Q: What does ML-DFT (r2SCAN) give for Sr3Mn2N4 (space group Pnna)?
A: The shear modulus is 45.1 GPa.

Task: estimate the ML-DFT (r2SCAN) result for BaFe2Ge2 (space group I4/mmm).
Answer: shear modulus 35.6 GPa

Q: What does ML-DFT (r2SCAN) give for V2GaC (space group P212121)?
A: The shear modulus is 119 GPa.

Task: estimate the ML-DFT (r2SCAN) result for VGa2Co4Ir4 (space group P4/mmm).
Answer: shear modulus 109 GPa

Task: estimate the ML-DFT (r2SCAN) result for Ti8In8ON3 (space group R-3m).
Answer: shear modulus 57 GPa

Task: estimate the ML-DFT (r2SCAN) result for barium calcium tungsten oxide (space group P21/c).
Answer: shear modulus 59 GPa

Task: estimate the ML-DFT (r2SCAN) result for Ag2CaO2 (space group C2/m).
Answer: shear modulus 24.5 GPa

Q: What does ML-DFT (r2SCAN) give for Ca3BiO4 (space group P-62m)?
A: The shear modulus is 40.5 GPa.

Q: What does ML-DFT (r2SCAN) give for CaAl3GeF3 (space group Cmcm)?
A: The shear modulus is 32.6 GPa.

Q: What does ML-DFT (r2SCAN) give for La2Zr4Mn3Fe6 (space group C2)?
A: The shear modulus is 40.4 GPa.

Task: estimate the ML-DFT (r2SCAN) result for HfAlB4 (space group Cmmm).
Answer: shear modulus 158 GPa

Task: estimate the ML-r²SCAN+rVV10 result for HfSi2O6 (space group C2/c).
Answer: shear modulus 62 GPa